Surrogate-model predictions (not calculations)

formula  symmetry  system  theory  specific surface energy [J/m²]
calcium bismuth oxide Ca4Bi6O13  Amm2  (122) slab  ML-r2SCAN+rVV10  0.74
intermetallic Pd15Cu4Ag(103) surface  P4/mmm  -  ML-r2SCAN  1.61
CuNb2AsS2(0001) surface  P-3m1  -  ML-r2SCAN  0.52
CeU2As6Rh6  P6mm  (11-22) surface  ML-r2SCAN  1.14
CrZn3P4  P1  (011) surface  ML-r2SCAN+rVV10  0.86
Rb3Ge3TaSi2O14(121) surface  P1  -  ML-r2SCAN  0.95
Mg4Hg2TeS5(11-20) surface  P3m1  -  ML-r2SCAN  0.40
intermetallic LuNi3(111) surface  Pm-3m  -  ML-r2SCAN  1.76
intermetallic Ta2Fe3Pt4(100) surface  C2/m  -  ML-r2SCAN  2.31
PZnIn2(112) surface  P4/nmm  -  ML-r2SCAN  0.39
Sr3Si8P14(100) surface  P21/c  -  ML-r2SCAN  0.70
barium copper silicide BaCu2Si  P3  (10-10) slab  ML-r2SCAN  0.86